Machine-learning estimates, not calculations

surrogate r2SCAN+rVV10 run on fcc Cu(111)/monoclinic ZnV2O6(10-1) interface (remark: this method failed a lab check: work of separation) finished: work of separation = 1.1 J m⁻²